Estimates for ideal, clean interfaces

With surrogate r2SCAN+rVV10, we obtain for Mo(110) (Im3̄m) grown on TeO₃(0001) (R3̄c) (remark: this method failed a lab check: work of separation) a work of separation of 5.9 J m⁻².
Calculations on YbHg(111) (Pm3̄m) grown on Xe(110) (Fm3̄m) with surrogate r2SCAN+rVV10 (remark: this method failed a lab check: work of separation) yield a work of separation of 0.3 J m⁻².